Estimates for ideal, clean interfaces

* R32 Ni3Se2(01-12) on I-4 Zr3Te(101): surrogate r2SCAN+rVV10 interfacial work of separation 3 J/m2
* C(0001) (P63/mmc)/PtSb(10-11) (P63/mmc) stack: surrogate r2SCAN+rVV10 interfacial work of separation 0.4 J/m2
* CuCl(100) (F-43m)/La4Ti3O12(10-14) (R-3) stack: surrogate r2SCAN+rVV10 interfacial work of separation 0.9 J/m2
* Cmcm SrSn(111) on R-3m RbSmO2(10-14): surrogate r2SCAN+rVV10 (remark: this method failed a lab check: work of separation) interfacial work of separation 0.5 J/m2
* Ce(001) on TiSi2(010) (C54 structure): surrogate r2SCAN+rVV10 (remark: this method has passed no lab check, and failed one on pairs that react) interfacial work of separation 2.8 J/m2
* Pt(100) (Fm-3m)/Cs2TeBr6(111) (Fm-3m) stack: surrogate r2SCAN+rVV10 (remark: this method failed a lab check: work of separation) interfacial work of separation 0.7 J/m2
* HfO2(10-1) (P21/c)/BaTiO3(100) (P4mm) stack: surrogate r2SCAN+rVV10 interfacial work of separation 1.6 J/m2
* orthorhombic perovskite-structured LaGaO3(120)/Cu3Au(111) interface: surrogate r2SCAN+rVV10 (remark: this method failed a lab check: a work of adhesion's change between two substrates) interfacial work of separation 1.1 J/m2
* CrB4(100) (Pnnm)/Sr2ZnN2(001) (I4/mmm) stack: surrogate r2SCAN+rVV10 (remark: this method failed a lab check: work of separation) interfacial work of separation 2.6 J/m2
* In2O3(01−12) (corundum type)/CuAu(101) interface: surrogate r2SCAN+rVV10 (remark: this method failed a lab check: a work of adhesion's change between two substrates) interfacial work of separation 1.5 J/m2
* LaSe(100) (Fm-3m)/TaN(10-10) (P-62m) stack: surrogate r2SCAN+rVV10 interfacial work of separation 2.3 J/m2
* Pm-3n Nb3Ge(111) on R-3m BaGeF6(11-20): surrogate r2SCAN+rVV10 (remark: this method failed a lab check: work of separation) interfacial work of separation 0.8 J/m2